Learned estimates of DFT results for possibly hypothetical materials (not simulated directly)

monoclinic dirubidium molybdate was studied in ML-r2SCAN+U shifted to the HSE06 gap, where its direct absorption coefficient at 589 nm equals 0 per μm. Within ML-r2SCAN+rVV10 shifted to the HSE06 gap, CsNp2Cl7 [Cmmm] is found to have a direct absorption coefficient at 589 nm of 0 per μm. Cs2BiBr5 [Pnma] was studied in ML-r2SCAN+rVV10 shifted to the HSE06 gap, where its direct absorption coefficient at 589 nm equals 0 per μm. Within ML-r2SCAN shifted to the HSE06 gap, K5TcO6 [C2/m] is found to have a direct absorption coefficient at 589 nm of 0 per μm. CaMo2O5(SeO3)2 [P-1] was studied in ML-r2SCAN+rVV10 shifted to the HSE06 gap, where its direct absorption coefficient at 589 nm equals 0 per μm. Within ML-r2SCAN+rVV10 shifted to the HSE06 gap, Bi2SeS5 [Cmcm] is found to have a direct absorption coefficient at 589 nm of 24 per μm. Sr2RhO3 [Immm] was studied in ML-r2SCAN shifted to the HSE06 gap, where its direct absorption coefficient at 589 nm equals 31 per μm. Sr3Sb2O6 [P4_2/n] was studied in ML-r2SCAN+U shifted to the HSE06 gap, where its direct absorption coefficient at 589 nm equals 0 per μm.